Estimates, from a fitted model

Columns: ML-estimated average volume per atom [Å^3]; ML-estimated melting temperature [K]
LiHgRh₄IO₇: 13.39, 1481
SbH₃CO₃F₆: 12.01, 362
C₆H₆OTe: 11.50, 484
TiH₁₀C₄SeO₂: 10.09, 411
K₀.₅Rb₀.₅CO₂N₆: 14.10, 513
TmGe₆Se₈: 24.2, 984
EuInGa: 26.3, 1229
YCoSn: 20.3, 1568
Li₀.₀₅Na₀.₉₅Cl: 22.2, 989
RbLiH₁₂Se₃O₄: 13.11, 476
CsKPbF6: 18.72, 815
Gd₀.₃₆Y₀.₆₄AlO₃: 10.47, 2153
AlBC₅H₅I₆N: 22.9, 562
PH5GaNa3O2S: 14.20, 698
C3H9LiPF3: 9.92, 272
H₄PAuO₄NF: 10.78, 502